Output of a DFT surrogate for known or invented materials.

formula; space group; case; theory; remark; result
junction between BaxPb1−xTiO3 (x = 0.5) and potassium niobate, coherently strained to (001)-oriented CaZrO3; -; -; an ML model of a dielectric-dependent hybrid+SOC; this method failed a lab check; CBO (KNbO3 − Ba0.5Pb0.5TiO3) -0.38 eV
CdSe (cadmium selenide); F-43m, cubic; hydrogen interstitial; ML-HSE06 hybrid DFT; further charges may be stable; (0/+) donor level above the valence band 1.50 eV
AgEuS2 (silver europium sulfide); R-3m, rhombohedral; -; ML-HSE06 hybrid DFT; -; estimated band gap Eg 0.40 eV
Ca6V8Zn2Pt2Rh; R3; -; ML-r2SCAN meta-GGA; -; ħω_p 1.58 eV
non-crystalline Mg–Si–O (22 at.% Mg, 18.7 at.% Si and 59.3 at.% O); -; -; an ML model of a learned potential; -; dens. 2.66 g/cc
HfTaAl6; P4/mmm; -; ML-r2SCAN meta-GGA; -; ħω_p 3.14 eV
Ba4ZrO6 (barium zirconium oxide); R-3c, rhombohedral; barium vacancy hopping, ion charge: 2, path: the easiest; ML-r²SCAN on a learned potential's paths; -; diffusion energy barrier 1.52 eV
Zr4GeP2 (170); Cmcm, orthorhombic; -; ML-r2SCAN meta-GGA; -; electron work function 3.74 eV
Fe2Mn2TiHfSb2; Pmm2, orthorhombic; -; ML-vdW-DF3-opt2; -; estimated band gap Eg 0.00 eV
SnGeTe2; R3m, rhombohedral; antimony dopant on a germanium site; ML-r²SCAN+rVV10 with HSE06 band edges; further charges may be stable; (0/+) donor level above the valence band 0.18 eV
PtTe(0001) [R-3m] on top of lead sulfide (100) [Fm-3m]; -; -; ML-r²SCAN+rVV10; this method failed a lab check; separation work 0.44 J/m2
non-crystalline Hf–Si–Ta–O (11.7 at.% Hf, 10.5 at.% Si, 9.5 at.% Ta and 68.3 at.% O); -; -; ML-r²SCAN with HSE06's shift; "a learned potential made the glass; this method failed a lab check"; estimated optical band gap Eg from the Tauc plot 5.13 eV
Y4HSO3F3; P4/nmm, tetragonal; -; ML-r2SCAN meta-GGA; -; electronic dielectric permittivity εel (r2SCAN meta-GGA) 4.16
two-layer NiBi2Se4; -; -; ML-r²SCAN+rVV10; this method failed a lab check; interfacial work of separation 0.330 J/m2
Ba3Pd2O7 (barium palladium oxide); I4/mmm, tetragonal; (111) surface; ML-r2SCAN meta-GGA; -; surface formation energy 0.83 J/m2
I4/mmm In(101) on P21/c Ag2SiS3(001); -; -; ML-r²SCAN+rVV10 with HSE06 band edges; this method failed a lab check; electron Schottky barrier 1.05 eV